# Approximate values from a learned model for possibly hypothetical materials (not first-principles results)

Crystal; Space group; Case; Method; Remark; Result
SiSe2; Ibam; P on Si's site, in the growth that favours it most; ML-r2SCAN+rVV10 with HSE06 band edges; further charges may be stable; formation energy with the Fermi level at midgap 0.92 eV
orthorhombic Cd₄Se₃S; Pmn2₁; phosphorus dopant on a sulfur site, in the growth environment that most promotes this defect; ML-r2SCAN+rVV10 with HSE06 band edges; further charges may be stable; formation energy with the Fermi level at midgap 1.00 eV
monoclinic Gd₃NbO₇; Pc; interstitial hydrogen atom, in the growth environment that most promotes this defect; ML-r2SCAN with HSE06 band edges; further charges may be stable; formation energy with the Fermi level at midgap 0.36 eV
cubic Li₃TaS₄; P-43m; sulfur vacancy defect, in the growth environment that most promotes this defect; ML-r2SCAN+rVV10 with HSE06 band edges; further charges may be stable; formation energy with the Fermi level at midgap 2.70 eV
tetragonal In₂Ga₄S₉; P-4n2; antimony dopant on a sulfur site; an ML model of the study of a defect (r2SCAN+rVV10, against HSE06's band edges); further charges may be stable; formation energy of the defect with the Fermi level at mid-gap, under growth conditions that favour it 1.19 eV
rhombohedral In₃GaO₆; R-3; bismuth dopant on an indium site, in the growth environment that most promotes this defect; ML-r2SCAN with HSE06 band edges; further charges may be stable; formation energy with the Fermi level at midgap 0.37 eV
hexagonal SiC (silicon carbide); P6₃mc; interstitial tellurium atom; an ML model of the study of a defect (r2SCAN, against HSE06's band edges); further charges may be stable; formation energy of the defect with the Fermi level at mid-gap, under growth conditions that favour it 8.67 eV
WZnSe2S2; P-6m2; W vacancy, in the growth that favours it most; ML-r2SCAN+rVV10 with HSE06 band edges; further charges may be stable; formation energy with the Fermi level at midgap 3.12 eV
triclinic SrZnO₂ (strontium zinc oxide); P-1; zinc vacancy defect, in the growth environment that most promotes this defect; ML-r2SCAN with HSE06 band edges; further charges may be stable; formation energy with the Fermi level at midgap 2.00 eV
BeZrN2; I41/amd; interstitial N, in the growth that favours it most; ML-r2SCAN with HSE06 band edges; further charges may be stable; formation energy with the Fermi level at midgap 3.40 eV
Ga3AlN4; Pm; Ca on Ga's site, in the growth that favours it most; ML-r2SCAN with HSE06 band edges; further charges may be stable; formation energy with the Fermi level at midgap 2.43 eV
monoclinic TeSO₄; Cc; antimony dopant on a tellurium site; an ML model of the study of a defect (r2SCAN, against HSE06's band edges); further charges may be stable; formation energy of the defect with the Fermi level at mid-gap, under growth conditions that favour it 0.25 eV